Values estimated by a neural network (not first-principles results).

| formula | space group | system | theory | remark | result |
|---|---|---|---|---|---|
| melt-quenched amorphous Si-W-Zr-O (cation ratio Si:W:Zr = 80:13:7) | - | - | ML-r2SCAN+rVV10 | a learned potential made the glass | formation energy relative to the pure elements -2.86 eV atom⁻¹ |
| amorphous As22Sb23Ge18Se25Te12 | - | - | ML-HSE06 | a learned potential made the glass | estimated Eg excluding tail states 1.48 eV |
| Ba3Ti2TaN6 | P4/nmm | - | ML-r2SCAN | - | bulk modulus K 113 GPa |
| Mg7Zn8CdS16 | Imm2 | point defect V_S, at the allowed chemical potentials that minimize its formation energy | ML-r2SCAN+rVV10 with HSE06 band edges | further charges may be stable | defect formation energy with EF halfway between the VBM and CBM 2.08 eV |
| HfO2 covered by crystalline Pt3W, with 7 O/nm² at the interface | - | - | ML-r2SCAN | a learned potential made the glass | unrelaxed work of adhesion 2.57 J/m² |
| amorphous SiO2/HfO2 stack with an oxide layer whose cations are 50% dysprosium and 50% neodymium | - | - | ML-r2SCAN | a learned potential made the glass; this method failed a lab check; the HfO2 is largely crystalline | ΔVth -0.495 V |
| (10-11)-oriented Rh3InSnSe2 surface | R-3m | - | an ML model of the study of adsorption in HSE06 (starting from r2SCAN's structures) | - | adsorption energy E_ads of OH calculated with the HSE06 hybrid functional 0.10 eV |
| orthorhombic TiSi(210) covered by rhombohedral Sb(0001) | - | - | ML-r2SCAN+rVV10 | this method failed a lab check | interfacial work of separation 0.89 J/m² |